Estimates, from a fitted model

For each compound: ML-estimated band gap [electronvolts]; ML-estimated melting point [kelvin]; ML-estimated formation enthalpy [eV per atom]; ML-estimated static dielectric constant
ordered CuZn0.5Mg0.5Se2 1.39 1200 -0.67 9.8
sodium aluminum zinc oxide NaAlZnO3 4.80 1600 -2.5 8.0
Li2Ga2GeSe6 (Cc) 2.60 1000 -0.9 9.3
TmCo0.08Cr0.92O3 3.03 2500 -3.2 18.3
AlAs0.2Sb0.8 1.58 1400 -0.32 11.6
MoS1.95Se0.05 1.85 1600 -1.0 12.4
K2.94Li0.06Si2ScO7 5.93 1600 -3.0 8.5
FeBr3O9 2.47 580 -0.25 8.7
magnesium zinc silicide Mg1.95Zn0.05Si 0.87 1300 -0.22 20.8
niobium zirconium nitride NbZrN3 1.55 2200 -1.4 57
indium gallium mercury selenide In0.45Ga1.55HgSe4 1.86 1100 -0.60 12.6
Ca3Ag2Sn2S8 2.27 1200 -1.2 15.2
LaBi2Cl0.02I0.98S4 1.31 1200 -1.0 43.3
Mg2Sr2As2O (I4/mmm) 1.57 1700 -1.7 18.2
Nd4Te3O4 1.61 1900 -2.8 21.4
barium lutetium silver sulfide BaLuAgS3 2.55 1600 -1.8 13.8